Machine-learning estimates, not calculations

estimated HSE06 hybrid DFT run on aluminum nitride (AlN), phosphorus replacing nitrogen adjacent to lithium replacing aluminum (remark: shallow levels aren't counted) finished: (3+/2+) thermodynamic transition level above the valence band edge = 1.17 eV
estimated HSE06 hybrid DFT run on IGZO (InGaZnO4) (No. 10), potassium interstitial adjacent to an oxygen antisite on the indium site, modeled as an ordered alloy (remark: shallow levels aren't counted) finished: (2+/+) thermodynamic transition level above the valence band edge = 1.37 eV
surrogate HSE06 hybrid DFT run on cubic BAs (F-43m), Nb on B's site next to Sr on B's site (remark: shallow levels aren't counted) finished: (0/-) thermodynamic transition level above the valence band edge = 1.47 eV
ML-HSE06 hybrid DFT run on β-gallium(III) oxide (No. 12), carbon interstitial adjacent to a vacant gallium site (remark: shallow levels aren't counted) finished: (+/0) thermodynamic transition level above the valence band edge = 1.57 eV
estimated HSE06 hybrid DFT run on bixbyite indium(III) oxide (No. 206), tantalum replacing indium adjacent to bromine replacing oxygen (remark: shallow levels aren't counted) finished: (5+/3+) thermodynamic transition level above the valence band edge = 0.03 eV
ML-HSE06 hybrid DFT run on zircon-type ZrSiO4, nickel replacing zirconium adjacent to nitrogen replacing oxygen (remark: shallow levels aren't counted) finished: (3+/2+) thermodynamic transition level above the valence band edge = 1.14 eV
ML-predicted HSE06 hybrid DFT run on alpha-quartz silica (No. 154), oxygen self-interstitial adjacent to arsenic replacing oxygen (remark: shallow levels aren't counted) finished: (-/3-) thermodynamic transition level above the valence band edge = 6.46 eV
ML-HSE06 hybrid DFT run on anatase titanium dioxide, yttrium replacing titanium adjacent to iron replacing titanium (remark: shallow levels aren't counted) finished: (2-/3-) thermodynamic transition level above the valence band edge = 3.57 eV
estimated HSE06 hybrid DFT run on 4H-silicon carbide, hydrogen interstitial adjacent to iodine replacing silicon (remark: shallow levels aren't counted) finished: (2+/+) thermodynamic transition level above the valence band edge = 1.57 eV
ML-HSE06 hybrid DFT run on wurtzite GaN (P63mc), Y on Ga's site next to interstitial Mn (remark: shallow levels aren't counted) finished: (+/0) thermodynamic transition level above the valence band edge = 2.32 eV
estimated HSE06 hybrid DFT run on monoclinic zirconium dioxide, phosphorus replacing oxygen adjacent to boron replacing zirconium (remark: shallow levels aren't counted) finished: (7+/6+) thermodynamic transition level above the valence band edge = 0.09 eV
surrogate HSE06 hybrid DFT run on cadmium telluride (CdTe), carbon replacing cadmium adjacent to bromine replacing tellurium (remark: shallow levels aren't counted) finished: (3+/+) thermodynamic transition level above the valence band edge = 0.37 eV
surrogate HSE06 hybrid DFT run on silicon (Si), nitrogen interstitial adjacent to zinc at a substitutional site (remark: shallow levels aren't counted) finished: (+/0) thermodynamic transition level above the valence band edge = 0.28 eV
surrogate HSE06 hybrid DFT run on diamond (carbon), vacancy adjacent to boron at a substitutional site (remark: shallow levels aren't counted) finished: (-/2-) thermodynamic transition level above the valence band edge = 3.28 eV
surrogate HSE06 hybrid DFT run on zinc-blende Si0.5Ge0.5, gallium replacing germanium adjacent to bromine replacing silicon, modeled as an ordered alloy (remark: shallow levels aren't counted) finished: (2+/0) thermodynamic transition level above the valence band edge = 0.53 eV
surrogate HSE06 hybrid DFT run on ferroelectric orthorhombic hafnia, copper interstitial adjacent to sodium replacing hafnium (remark: shallow levels aren't counted) finished: (+/0) thermodynamic transition level above the valence band edge = 0.89 eV
surrogate HSE06 hybrid DFT run on rhombohedral LaAlO3 (R-3c), Na on La's site next to interstitial Fe (remark: shallow levels aren't counted) finished: (-/2-) thermodynamic transition level above the valence band edge = 4.54 eV
ML-HSE06 hybrid DFT run on zinc oxide (ZnO), silicon replacing zinc adjacent to molybdenum replacing zinc (remark: shallow levels aren't counted) finished: (3+/2+) thermodynamic transition level above the valence band edge = 1.93 eV
surrogate HSE06 hybrid DFT run on bromellite (beryllium oxide), fluorine interstitial adjacent to carbon replacing oxygen (remark: shallow levels aren't counted) finished: (4+/3+) thermodynamic transition level above the valence band edge = 0.14 eV
ML-predicted HSE06 hybrid DFT run on 2H-tungsten diselenide, antimony replacing tungsten adjacent to molybdenum replacing tungsten (remark: shallow levels aren't counted) finished: (0/-) thermodynamic transition level above the valence band edge = 0.06 eV
ML-estimated HSE06 hybrid DFT run on A-lanthana, oxygen self-interstitial adjacent to arsenic replacing lanthanum (remark: shallow levels aren't counted) finished: (2-/4-) thermodynamic transition level above the valence band edge = 4.11 eV
estimated HSE06 hybrid DFT run on ordered Hf0.5Zr0.5O2 (No. 7), nitrogen replacing oxygen adjacent to boron replacing hafnium, modeled as an ordered alloy (remark: shallow levels aren't counted) finished: (2+/+) thermodynamic transition level above the valence band edge = 2.42 eV
ML-estimated HSE06 hybrid DFT run on theta-aluminum oxide, cobalt interstitial adjacent to lutetium replacing aluminum (remark: shallow levels aren't counted) finished: (2+/+) thermodynamic transition level above the valence band edge = 2.35 eV
ML-predicted HSE06 hybrid DFT run on ceria (cerium dioxide), chromium interstitial adjacent to magnesium replacing cerium (remark: shallow levels aren't counted) finished: (0/-) thermodynamic transition level above the valence band edge = 2.95 eV